ML-r2SCAN predicts that indium-antimony-selenium glass (6 at.% In, 25 at.% Sb and 69 at.% Se) (remark: a learned potential made the glass) has a zero-frequency dielectric constant of 23.3. ML-r2SCAN predicts that Si₂₇Y₅.₂Ta₂.₄O₆₀.₁N₅.₂ glass (remark: a learned potential made the glass) has a zero-frequency dielectric constant of 6.55. ML-r2SCAN gives Si₂₂.₃Hf₁₆.₂O₃₀.₈N₃₀.₈ glass (remark: a learned potential made the glass) a zero-frequency dielectric constant of 12.6. ML-r2SCAN gives Mg-Lu-O glass (cation ratio Mg:Lu = 65:35) (remark: a learned potential made the glass) a zero-frequency dielectric constant of 12.5. ML-r2SCAN predicts that Zr-Hf-Al-Ta-O glass (cation ratio Zr:Hf:Al:Ta = 36:27:24:13) (remark: a learned potential made the glass) has a zero-frequency dielectric constant of 18.3. ML-r2SCAN predicts that Ti-B-Mg-O glass (cation ratio Ti:B:Mg = 42:36:22) (remark: a learned potential made the glass) has a zero-frequency dielectric constant of 13.4. ML-r2SCAN predicts that La-Ti-Nb-Ge-O glass (cation ratio La:Ti:Nb:Ge = 47:20:18:15) (remark: a learned potential made the glass) has a zero-frequency dielectric constant of 21.2. ML-r2SCAN gives amorphous Si84Mg16 oxynitride with 29% N (remark: a learned potential made the glass) a zero-frequency dielectric constant of 6.19. ML-r2SCAN predicts that Si₃₁.₃B₃.₁O₆₂.₃N₃.₃ glass (remark: a learned potential made the glass) has a zero-frequency dielectric constant of 3.90. ML-r2SCAN predicts that amorphous As41Zn38Mg21 oxide (remark: a learned potential made the glass) has a zero-frequency dielectric constant of 10.5. ML-r2SCAN predicts that (Te₀.₈₄Hf₀.₁₆)O₂ glass (remark: a learned potential made the glass) has a zero-frequency dielectric constant of 20.1. ML-r2SCAN gives amorphous W52Ba19Fe20Ca9 oxide (remark: a learned potential made the glass) a zero-frequency dielectric constant of 11.2. ML-r2SCAN predicts that amorphous Si18Ag23Te59 (remark: a learned potential made the glass) has a zero-frequency dielectric constant of 23.7. ML-r2SCAN predicts that amorphous Mo69Hf31 oxide (remark: a learned potential made the glass) has a zero-frequency dielectric constant of 12.7. ML-r2SCAN gives amorphous Mg69Al26P5 oxide (remark: a learned potential made the glass) a zero-frequency dielectric constant of 9.2. ML-r2SCAN gives zirconium-cobalt-nitrogen glass (53 at.% Zr, 7 at.% Co and 40 at.% N, 2.445 g/cm3) (remark: a learned potential made the glass) a zero-frequency dielectric constant of 17.9. ML-r2SCAN predicts that zinc-phosphorus-selenium glass (19 at.% Zn, 56 at.% P and 25 at.% Se) (remark: a learned potential made the glass) has a zero-frequency dielectric constant of 12.4. ML-r2SCAN gives Sn-Al-B-Zn-O glass (cation ratio Sn:Al:B:Zn = 50:24:17:9) (remark: a learned potential made the glass) a zero-frequency dielectric constant of 11.7. ML-r2SCAN predicts that Hf/Zn-doped SnO₂ glass (7 cation % Hf and 6 cation % Zn) (remark: a learned potential made the glass) has a zero-frequency dielectric constant of 15.0. ML-r2SCAN gives P₁₉.₈Hf₁₅.₆O₃₂.₃N₃₂.₃ glass (remark: a learned potential made the glass) a zero-frequency dielectric constant of 12.5. ML-r2SCAN gives germanium-antimony-tellurium-selenium glass (16 at.% Ge, 12 at.% Sb, 26 at.% Te and 46 at.% Se) (remark: a learned potential made the glass) a zero-frequency dielectric constant of 16.8. ML-r2SCAN gives germanium-tellurium-selenium-sulfur glass (41 at.% Ge, 12 at.% Te, 32 at.% Se and 15 at.% S) (remark: a learned potential made the glass) a zero-frequency dielectric constant of 14.7. ML-r2SCAN gives Ta-Ti-Te-O glass (cation ratio Ta:Ti:Te = 57:22:21) (remark: a learned potential made the glass) a zero-frequency dielectric constant of 21.1. ML-r2SCAN predicts that Sn-P-Hf-O glass (cation ratio Sn:P:Hf = 61:27:12) (remark: a learned potential made the glass) has a zero-frequency dielectric constant of 11.5.